- non-crystalline Ti0.91Pb0.09O1.91: ML-r²SCAN (remark: a learned potential made the glass) static dielectric constant 32.8
- non-crystalline Al0.89Ge0.06B0.05O1.53: ML-r²SCAN (remark: a learned potential made the glass) static dielectric constant 8.4
- non-crystalline Se0.45Sb0.39S0.16: ML-r²SCAN (remark: a learned potential made the glass) static dielectric constant 27.2
- non-crystalline Se0.46Ge0.31Sb0.23: ML-r²SCAN (remark: a learned potential made the glass) static dielectric constant 23.4
- non-crystalline P0.54Ge0.17Te0.15Ga0.14: ML-r²SCAN (remark: a learned potential made the glass) static dielectric constant 17.7
- amorphous Hf40Zr36Ti24 oxide: ML-r²SCAN (remark: a learned potential made the glass) static dielectric constant 22.8
- non-crystalline C-Si (45 at.% Si, balance C, ρ = 2.815 g/cm³): ML-r²SCAN (remark: a learned potential made the glass) static dielectric constant 12.6
- non-crystalline Ti0.87Ta0.13O2.06: ML-r²SCAN (remark: a learned potential made the glass) static dielectric constant 30.2